These calculated values have been blurred a little, so none is exact.

For Si on Ga's site next to a vacancy of O in InGaZnO4 (P2/m, an ordered alloy), we find the approximate HSE06 transition level above valence band (+3/+1) to be about 1.69 eV.
Result for Al0.25Ga0.75As0.625P0.375/Al0.25Ga0.75As on GaAs(001), approximate HSE06 + SOC level, electron barrier from the first layer into the second: about 0.03 eV.
The entry for the interface between the Si<sub>0.5</sub>Ge<sub>0.5</sub> film and the Ge(001) substrate (remark: the alloy is an ordered stand-in) records the approximate HSE06 valence band offset (Si0.5Ge0.5 less Ge) as -0.2 eV.
If approximate r2SCAN is used for an interfacial Ge impurity occupying the Al, Ga or In site in the In<sub>0.5</sub>Al<sub>0.5</sub>As-on-In<sub>0.5</sub>Ga<sub>0.5</sub>As(001) heterostructure (impurity sheet density 1.44×10¹⁴ cm⁻²), the resulting partition energy (inside In0.5Al0.5As less inside In0.5Ga0.5As) is 0.00 eV.
Our approximate r2SCAN estimate of the shift of the band offsets (In0.5Al0.5P less In0.5Ga0.5P) for the In<sub>0.5</sub>Al<sub>0.5</sub>P/In<sub>0.5</sub>Ga<sub>0.5</sub>P(001) heterojunction with an interfacial O_P defect (impurity sheet density 1.55×10¹⁴ cm⁻²) is -0.01 eV.
Result for substitutional B at Ge site 5, coordinated by 2 Ti, 2 Ge and 2 Si, on the film side of the a-Ti<sub>0.50</sub>(Si,Ge)0.50/Si<sub>0.5</sub>Ge<sub>0.5</sub> interface (wide sample 9), approximate HSE06 + SOC level, shift of the electron barrier: -0.06 eV.
In this work, the binding energy (positive if they attract) (between neutral defects) for aluminum at the zinc position neighboring sulfur at the oxygen position (Al<sub>Zn</sub>–S<sub>O</sub>) in OZn at the approximate HSE06 level is about -0.72 eV.
The free energy of segregation to grain boundaries obtained with approximate r2SCAN for Sb in hcp Co at 600 K is about -0.5 eV.
For reference, the approximate HSE06 binding energy (positive if they attract) (Fermi level at mid-gap) for an arsenic-on-boron antisite neighboring carbon at the arsenic position (As<sub>B</sub>–C<sub>As</sub>) in cubic AsB (F-43m) (remark: As_B–C_As(+1) can rearrange into a lower defect; As_B–C_As can rearrange into a lower defect) is 2.2 eV.
Q: What is the approximate HSE06 + SOC hole barrier from the first layer into the second for Al<sub>0.9375</sub>In<sub>0.0625</sub>As/In<sub>0.5625</sub>Al<sub>0.4375</sub>As<sub>0.375</sub>P<sub>0.625</sub> (substrate: GaAs(110))? A: -0.13 eV.
With approximate r2SCAN+rVV10, the work of separation for Fd-3m LuRh2(110) on Pnnm FeP2(010) (remark: this method failed a lab check: work of separation) is 3.71 J/m².
With the approximate HSE06 functional, the binding energy (positive if they attract) (v_C(0) + v_C(+1) → v_C–v_C(+1)) for the divacancy (V<sub>C</sub>–V<sub>C</sub>) in C (Fd-3m) works out to about 4.1 eV.
In the case of Al on Zr's site next to interstitial H in monoclinic ZrO2 (P21/c), the transition level above valence band (0/-2) from approximate HSE06 is about 4.57 eV.
The approximate r2SCAN+rVV10 with HSE06 band edges prediction for the hole barrier from the lower sheet into the upper of the PtSeS/HfSe<sub>2</sub> vdW heterojunction (remark: this method failed a lab check: barrier for holes) is 0.81 eV.
The entry for migration of the Cr<sub>Rh</sub>–V<sub>Rh</sub> pair in Rh records the approximate r2SCAN migration barrier (in all three dimensions) as 1.66 eV.
